Surrogate-model predictions for real and hypothetical materials:

ML-r2SCAN run on SrLa5InSeS2O8 (space group P21/m), at 300 K finished: isotopically pure lattice thermal conductivity = 3.0 W/mK
ML-r2SCAN+U run on monoclinic NiCoP2O7 (space group C2) finished: shear modulus G = 59 GPa